Estimates, from a fitted model

Table. ML-estimated highest Raman-active frequency [cm^-1].
BaMnH₉, 2015
LiBr₀.₈Cl₀.₂, 209
CuO₂S₃, 799
CaGa₂Ge₂, 251
Cu₂GeS₄, 402
LiGaH₄, 1901
RbC, 1822
Nd₄YAl₃O₁₂, 758
Gd2ZnMoO7, 830
BaCu₃Ti₃.₆Sn₀.₄O₁₂, 760
LiI₀.₆₅Br₀.₃₅, 178
Cl₂CuO₈, 1380
FeAl₃(BO₃)₄, 1323
MnIO₃, 724
LiSi₀.₉₉Sn₀.₀₁NO, 1032
Ba2FeMo0.4W0.6O6, 799
CsLuO2, 492
PTe5, 359
Bi0.97Tb0.03TeBr, 159
MgVS2F19, 1134
BaGa₆Te₂, 205
Nd₂N, 327
Sc₀.₂In₁.₈O₃, 671
Eu₂Te₂O₇, 716
Ba(MgN)₂, 510
LiNiN, 833
Cr(OH)₃, 2991
Zr₃AlC, 565
Br₀.₀₅I₀.₉₅, 203
Cs₃SbI₆, 141
Ag2ZnTiO4, 713
HoCu₂SbS₆, 401